Estimates, from a fitted model

For each compound: ML-estimated θ_D [K]; ML-estimated highest optical phonon frequency [meV]; ML-estimated formation enthalpy [eV/atom]; ML-estimated volume per atom [Å³]
LuAu3Ge2 = 168 23.4 -0.42 18.58
LuCu0.17Au0.51Si3.13 = 379 50.1 -0.42 17.54
RbEuNaAsO5 = 312 109 -2.4 15.54
In2BiSb2 = 152 17.1 -0.12 29.2
Na3Y6CoBi5 = 204 26.9 -0.74 27.8
YZn2Fe2 = 315 31.8 -0.20 16.62
Nb3Ge2Br23 = 125 40.3 -0.9 32.4
SmBiTe = 195 17.8 -1.2 29.9
YFe5PdGe6 = 419 40.0 -0.34 14.56
CeGeSn = 243 25.5 -0.70 25.1
Mn3Tl2S4 = 207 40.1 -0.80 22.6
NbFe2Ge2 = 404 41.7 -0.30 13.91
Ca3TiS5 = 354 53.4 -2.1 22.6
CaNi4As3 = 317 34.1 -0.53 15.15
Li2C4RuIr2 = 322 167 -0.02 12.29
Ni7Ti3 = 436 36.2 -0.38 12.22
NiRb3 = 79.7 21.2 0.14 57.4
Si6H24N6F19 = 303 317 -1.6 9.86
Os2As = 330 34.3 0.05 14.77
BaSb = 177 18.8 -1.1 41.2
P12Ru4Sr = 565 62.3 -0.64 15.42
Al3Ni2Se = 418 44.3 -0.62 15.29
Nb2ZnC = 465 79.5 -0.46 14.35
Ce3Cu4Ag4 = 191 22.1 -0.16 19.76